Estimates for ideal, clean interfaces

Compound, Functional, Work of separation [J/m²]
RbTbSe2(0001)/Sb2Te3(0001), surrogate r²SCAN+rVV10, 0.3
LiBr(100)/Tm2O2S(0001), surrogate r²SCAN+rVV10, 0.4